Machine-learning estimates, not calculations

Crystal	Space group	System	Method	Result
LiTaO3	-	Si in interstitial configuration in charge state +4, rhombohedral	ML-predicted r2SCAN	migration energy 2.39 eV
θ-Al2O3	-	Co interstitial [+3]	estimated r2SCAN	migration barrier 1.38 eV
InP	-	diffusing Ba interstitials in charge state +2, zinc-blende	ML-estimated r2SCAN	kinetic barrier to long-range diffusion 1.27 eV
wurtzite GaN	-	mobile interstitial Sr carrying total charge +2	ML-HSE06	activation energy for migration 1.1 eV
C	Fd-3m	interstitial Nb atom in the +1 charge state, diamond-cubic	estimated r2SCAN	migration barrier 3.1 eV
Ga2O3	-	interstitial Cr atoms in the +2 charge state, β-phase	estimated r2SCAN	long-range migration barrier 0.66 eV
SiO2	-	Te_O–V_O complex with charge +2, α-quartz	estimated r2SCAN	kinetic barrier to long-range diffusion 4.16 eV
SiC	F-43m	Ta migration by the interstitial mechanism, 3C, charge +3	estimated HSE06	rate-limiting migration barrier 2.13 eV
wurtzite AlN	-	mobile interstitial Mn in charge state +3	ML-estimated HSE06	long-range migration barrier 2.2 eV
C54 TiSi2	-	Re substituting Ti and migrating via a Ti vacancy	surrogate r2SCAN	migration energy 4.72 eV
ZrSiO4	-	+2 state of diffusing Te interstitials, zircon-type	ML-estimated HSE06	kinetic barrier to long-range diffusion 0.77 eV
HfZrO4	Pc	migration of interstitial Mn, ordered ferroelectric, charge +2	estimated r2SCAN	hopping barrier for long-range diffusion 2.44 eV